Estimated by a model fitted to DFT

crystal  method  remark  W$_{sep}$ [J/m²]
ZrW$_2$(111)/Sr$_2$Si(100) junction  estimated r²SCAN+rVV10  this method failed a lab check: work of separation  2.05
P63/mmc Zr2InN(10-10) on R-3m MgAl2Se4(0001)  estimated r²SCAN+rVV10  this method failed a lab check: work of separation  0.52
Pm-3m RuAl(100) on Fm-3m ZrN(100)  estimated r²SCAN+rVV10  -  3.88
C2/m Ni3Sn4(001) on P63/mmc Pt2Si3(10-10)  estimated r²SCAN+rVV10  -  1.95
Be(0001) on B-ended YB2(0001) (aluminium diboride structure)  estimated r²SCAN+rVV10  this method has passed no lab check, and failed one on pairs that react  4.35
Tb(10$\bar{1}$1)/TiSi(210) junction  estimated r²SCAN+rVV10  -  2.64
Ru$_7$B$_3$(10$\bar{1}$0)/hexagonal Co(10$\bar{1}$0) junction  estimated r²SCAN+rVV10  -  4.64
P21/m Pt6Si5(001) on R-3m B6As(0001)  estimated r²SCAN+rVV10  this method failed a lab check: work of separation  3.61